crystal; space group; case; theory; remark; result
monoclinic La3AlO6; P21/c, no. 14; (1 0 0)-oriented surface; ML-r²SCAN; -; ionization energy 4.92 eV
ScCo/α-Ga2O3(11-20) metal-semiconductor junction; -; -; ML-r²SCAN with HSE06 band edges; this method failed a lab check; electron barrier 0.25 eV
cubic Ra2YbPuO6; Fm-3m, no. 225; -; ML-PBEsol+U; without LO-TO splitting; highest zone-center phonon frequency 662 cm-1
Pt7Ga2Sn; I4/mmm; -; ML-r²SCAN; -; bulk modulus 209 GPa
Cd0.4375Zn0.5625Se/Cd0.25Mg0.75S0.375Se0.625 interface, (110) orientation, at the in-plane lattice constant of Ge; -; -; ML-HSE06 + SOC; this method failed a lab check; electron barrier from the first layer into the second 0.47 eV
tetragonal Ca2Zn3Ir4Al; P-4m2, no. 115; -; ML-r²SCAN; -; formation energy -0.49 eV/atom
H in Ta at 400 K; -; -; ML-r²SCAN; -; free energy of segregation to grain boundaries -0.64 eV
tetragonal CaMoRhP2; I-4m2, no. 119; -; ML-r²SCAN; -; estimated band gap 0.00 eV
orthorhombic Pb2La2O7; Ima2, no. 46; -; ML-HSE06; -; estimated band gap 1.98 eV
trigonal gallia; P-3, no. 147; (0001)-oriented surface; ML-r²SCAN+rVV10; -; ionization energy 7.91 eV
amorphous Zr48Si52; -; -; ML-r²SCAN+rVV10; a learned potential made the glass; formation energy -0.66 eV/atom
K4GeSiS6; Cm; -; ML-HSE06; -; estimated band gap 3.63 eV
monolayer MoTe2 in contact with Ni(110); -; -; ML-r²SCAN+rVV10; -; unrelaxed work of separation 1.53 J/m²
AuGa on Si(111); -; -; ML-r²SCAN; -; interface energy 0.65 J/m²
tetragonal GeO2(100)/rhombohedral InGaZnO4(11-20) interface; -; -; ML-r²SCAN+rVV10 with HSE06 band edges; -; valence offset (film less substrate) -1.35 eV
hexagonal ZnO(10-10)/hexagonal GaS(0001) interface; -; -; ML-r²SCAN+rVV10 with HSE06 band edges; -; valence offset (film less substrate) -0.49 eV